Machine-learning estimates, not calculations

[ML-estimated hybrid DFT (HSE06)] sapphire (Al₂O₃), vacancy–Sc defect pair (V_O–Sc_Al) (remark: shallow levels aren't counted): trap level Et − Ev (+1/0) = 4.02 eV
[estimated hybrid DFT (HSE06)] rutile TiO₂ in No. 136, Li–Be defect pair (Li_Ti–Be_Ti) (remark: shallow levels aren't counted): trap level Et − Ev (-1/-3) = 0.84 eV
[surrogate hybrid DFT (HSE06)] monoclinic HfO2 in P21/c, C on O's site next to interstitial Fe (remark: shallow levels aren't counted): trap level Et − Ev (+8/+6) = 1.41 eV
[ML-estimated hybrid DFT (HSE06)] rhombohedral perovskite LaAlO₃, Li–Li defect pair (Liᵢ–Li_Al) (remark: shallow levels aren't counted): trap level Et − Ev (+1/-1) = 0.78 eV
[ML-hybrid DFT (HSE06)] wurtzite AlN in No. 186, Na–Be defect pair (Naᵢ–Beᵢ) (remark: shallow levels aren't counted): trap level Et − Ev (+1/-1) = 5.37 eV
[estimated hybrid DFT (HSE06)] zinc-blende GaP in F-43m, Nb on Ga's site next to S on P's site (remark: shallow levels aren't counted): trap level Et − Ev (+2/+1) = 0.47 eV
[ML-predicted hybrid DFT (HSE06)] alpha-quartz GeO2 in P3121, Na on Ge's site next to Sc on Ge's site (remark: shallow levels aren't counted): trap level Et − Ev (-2/-3) = 3.85 eV
[estimated hybrid DFT (HSE06)] alpha-quartz SiO2 in P3221, P on Si's site next to interstitial H (remark: shallow levels aren't counted): trap level Et − Ev (+2/0) = 3.31 eV
[ML-estimated hybrid DFT (HSE06)] zinc-blende CdTe in No. 216, H–C defect pair (Hᵢ–C_Te) (remark: shallow levels aren't counted): trap level Et − Ev (+1/-1) = 0.21 eV
[ML-hybrid DFT (HSE06)] HfZrO4 in Pc, Cd on Zr's site next to Y on Zr's site, an ordered alloy (remark: shallow levels aren't counted): trap level Et − Ev (+1/0) = 0.52 eV
[estimated hybrid DFT (HSE06)] 2H-MoS2 in P63/mmc, As on S's site next to interstitial N (remark: shallow levels aren't counted): trap level Et − Ev (+1/0) = 0.07 eV
[surrogate hybrid DFT (HSE06)] diamond (C), Fe–B defect pair (Feᵢ–B_C) (remark: shallow levels aren't counted): trap level Et − Ev (+1/0) = 2.05 eV